Estimated by a model fitted to DFT

zircon-type ZrSiO4, complex of a S_O substitution and Y on the Zr site
functional: estimated HSE06
pair binding energy (S_O(+4) + Y_Zr(-1) → S_O–Y_Zr(+3)): 1.64 eV

θ-Al2O3, In-on-Al substitution adjacent to In substituting for Al
functional: surrogate HSE06
binding energy associated with In_Al(0) + In_Al(+1) → In_Al–In_Al(+1): 0.07 eV

h-BN (P63/mmc), B_N-Zn_B complex
functional: surrogate HSE06
binding energy (positive if they attract) (B_N(0) + Zn_B(0) → B_N–Zn_B(0)): 2.22 eV

baddeleyite (ZrO2), nearest-neighbour pair of substitutional K on the Zr site and N on the O sublattice
functional: ML-estimated HSE06
binding energy with the Fermi level at the host's own trapped hole's level: 1.1 eV

orthorhombic Si2N2O, Ga_O substitution next to P in place of one Si atom
functional: estimated HSE06
fixed-charge binding energy (q = -1): 3.33 eV

SiC (F-43m), vacancy-mediated Mg_Si (V_Si partner), q = +2, 3C
functional: ML-estimated HSE06
long-range migration barrier: 5.6 eV

wurtzite BeO, H_i defect as a nearest neighbour of Si at a site normally held by Be
functional: ML-predicted HSE06
defect-pair binding energy for Si_Be(-2) + H_i(-1) → Si_Be–H_i(-3): 0.54 eV

Si-I, Fe interstitial adjacent to Bi at a site normally held by Si
functional: estimated HSE06
binding energy when E_F lies at the valence band's top: -0.37 eV

polar orthorhombic HfO2, F_O substitutional defect paired with Cu at an interstitial site at nearest-neighbour distance
functional: estimated HSE06
charge-neutral pair binding energy: 1.42 eV

bixbyite In2O3 (Ia-3), P_O substitution beside a Mg atom occupying an In site
functional: surrogate HSE06
remark: shallow levels aren't counted
E(+2/0) − E_VBM: 2.32 eV

rock-salt TiN, Mo_N bound to a nearest-neighbour N vacancy
functional: ML-estimated r2SCAN
hopping barrier for long-range diffusion: 3.78 eV

HfZrO4 (Pc), Fe_Zr-Mg_Zr complex, an ordered alloy
functional: ML-predicted HSE06
remark: shallow levels aren't counted
transition level above valence band (-3/-4): 3.58 eV